Surrogate-model predictions

[surrogate r2SCAN+rVV10] LaLuO3(001)/CuGaTe2(110) stack: interfacial work of separation = 1.19 J m-2
[surrogate r2SCAN+rVV10] P63/mmc Ti(10-11) on R-3m CdCl2(0001) (remark: this method failed a lab check: work of separation): interfacial work of separation = 1.99 J m-2
[surrogate r2SCAN+rVV10] P63/m Ti3Se4(10-10) on Pm-3m LaPb3(110): interfacial work of separation = 1.31 J m-2
[surrogate r2SCAN+rVV10] Fd-3m Bi2Ir2O7(111) on P63/m Si3N4(0001) (remark: this method failed a lab check: work of separation): interfacial work of separation = 3.39 J m-2
[surrogate r2SCAN+rVV10] Rh(001) on ReB2(10−10) (rhenium diboride structure) (remark: this method has passed no lab check, and failed one on pairs that react): interfacial work of separation = 5.61 J m-2
[surrogate r2SCAN+rVV10] CoGe2(110)/LaOBr(001) stack (remark: this method failed a lab check: work of separation): interfacial work of separation = 0.38 J m-2
[surrogate r2SCAN+rVV10] Fm-3m LaH2(110) on Pbam Ru5Si3(110): interfacial work of separation = 2.73 J m-2
[surrogate r2SCAN+rVV10] NbAs2(001)/Ti2N(110) stack: interfacial work of separation = 4.46 J m-2
[surrogate r2SCAN+rVV10] NiAl(111)/BaTe(100) stack (remark: this method failed a lab check: work of separation): interfacial work of separation = 1.1 J m-2
[surrogate r2SCAN+rVV10] Nb2C(011)/FeAs2(001) stack (remark: this method failed a lab check: work of separation): interfacial work of separation = 3.49 J m-2
[surrogate r2SCAN+rVV10] Nb3Sn(110)/TiAl3(112) stack: interfacial work of separation = 4.01 J m-2
[surrogate r2SCAN+rVV10] Ce(001) on NiGe(111) (MnP structure) (remark: this method has passed no lab check, and failed one on pairs that react): interfacial work of separation = 2.95 J m-2
[surrogate r2SCAN+rVV10] TaNi2(001)/TaB(001) stack: interfacial work of separation = 5.33 J m-2
[surrogate r2SCAN+rVV10] PbSb2O6(10-11)/CuGaTe2(110) stack: interfacial work of separation = 0.42 J m-2
[surrogate r2SCAN+rVV10] I4/m Hf5Te4(100) on Im-3m Na(111): interfacial work of separation = 0.48 J m-2
[surrogate r2SCAN+rVV10] Be(10-11)/InGaP2(112) [zincblende (110)] stack (remark: this method failed a lab check: work of separation): interfacial work of separation = 1.49 J m-2